In place of calculations or measurements, all entries below give a machine-learned model's estimate of what the named method would yield. Some random noise has been added.

The total association energy (energy released when the vacancy and all dopants come together, all species neutral) for the PSb3V cluster in germanium, according to ML-estimated HSE06, is 5.95 eV.
The ML-estimated HSE06 data give the pair binding energy (energy of the isolated neutral defects minus that of the neutral pair) for the Sc_Si substitutional defect with the Cr interstitial as its nearest neighbour in SiGe, ordered as zinc blende (the real alloy is random) as 1.7 eV.
For an interstitial Mo atom next to Fe substituting for Ga in GaN (P63mc) (remark: all defects neutral), ML-estimated HSE06 gives the pair binding energy as 2.92 eV.
[ML-estimated HSE06] The overall binding energy for a single Sb2TeV defect in Si (Fd-3m) (remark: all defects neutral) is 6.1 eV.
Going by ML-estimated HSE06, the binding energy (separated minus paired, all defects neutral) for a defect pair in AlAs with P on the Al sublattice next to Cl occupying one As site should be 1.73 eV.
